Rough figures, taken from calculations and perturbed at random.

The approximate HSE06 result for the complex binding energy (energy released on pairing) for La_Zr′ + N_O••••• ⇌ (La_Zr-N_O)•••• of the nitrogen–lanthanum complex (N_O–La_Zr) in ZrHfO₄ (Pc, long-range-ordered alloy) (remark: La_Zr–N_O(+4) has rearranged away from the named sites; La_Zr–N_O(+4) may not be converged; the host may rearrange around N_O(+5); N_O(+5) may not be converged) is about 1.08 eV.
We report the approximate HSE06 complex binding energy (energy released on pairing) for n-type limit, EF = Ec for the hydrogen–strontium complex (Hᵢ–Sr_La) in rhombohedral AlLaO₃ (R-3c) as -0.51 eV.
The table lists the approximate r²SCAN Eb (solute–vacancy, positive = attractive) for vacancy-mediated silicon diffusion on the tungsten sublattice in bcc W (Im-3m) as about 0.4 eV.
Next is a crystalline Ta₃Lu/HfO₂ stack (remark: a learned potential made the glass), where approximate r²SCAN puts the rigid work of separation at about 3.23 J/m^2.
The energy of segregation to the interface from within GaN for an interstitial hydrogen atom at the interface of In₀.₂₅Ga₀.₇₅N grown on (0001)-oriented GaN (impurity sheet density 2.85×10¹⁴ cm⁻²), according to approximate HSE06, is -0.61 eV.
The approximate r2SCAN with hybrid band edges electron injection barrier for the interface between BTmO₃ and GaN (remark: a learned potential made the glass; this method failed a lab check: barrier for electrons; 4f levels left out) is about 3.5 eV.
The value we adopt for the approximate r²SCAN ΔG_seg at grain boundaries of cobalt containing dissolved nitrogen at 750 kelvin is -0.72 eV.
We report the approximate HSE06 transfer energy from bulk Si to bulk Si₀.₅Ge₀.₅ for Mg in place of Ge or Si at the interface of Si0.5Ge0.5 on Si(001) (1.69×10¹⁴ per cm²) (remark: the alloy is an ordered stand-in) as -0.5 eV.
With the approximate HSE06 functional, the complex binding energy (energy released on pairing) for neutral defects for the oxygen–carbon complex (Oᵢ–C_Ge) in diamond-cubic Ge works out to about 0.5 eV.
Checked the approximate r²SCAN energy change on moving the impurity from bulk germanium to the interface for F as an interstitial at the interface of Ge on Si(111) (1.95×10¹⁴ per cm²) (remark: another sort of site lies lower) and got about -0.1 eV.
The approximate r²SCAN data give the rigid work of separation for Mn3Si on amorphous HfO2 (remark: a learned potential made the glass) as about 1.48 J/m^2.
Approximate r²SCAN puts the segregation energy at the most favorable site for Ru in Al at 750 K at about -0.38 eV.
Note that the approximate HSE06 metastable (−1/−2) defect level below the bottom of the conduction band for B on N's site next to Mg on B's site in h-BN (P63/mmc) is about 0.1 eV.
With the approximate HSE06 functional, the complex binding energy (energy released on pairing) for Fe_Ga• + Zn_Ga• ⇌ (Fe_Ga-Zn_Ga)•• for the zinc–iron complex (Zn_Ga–Fe_Ga) in beta-Ga₂O₃ works out to about 0.44 eV.
